Machine-learning estimates, not calculations

{"formula": "SiC", "sg": "P63mc", "case": "vacancy-mediated Mo_C (V_C partner), q = 0, 4H", "xc": "surrogate r2SCAN", "hopping barrier for long-range diffusion [eV]": 5.01}
{"formula": "monoclinic HfO2", "case": "nearest-neighbour configuration of a single Ca atom replacing Hf and a single C interstitial", "xc": "ML-HSE06", "complex binding energy, Ca_Hf(-2) + C_i(+4) → Ca_Hf–C_i(+2) [eV]": 2.74}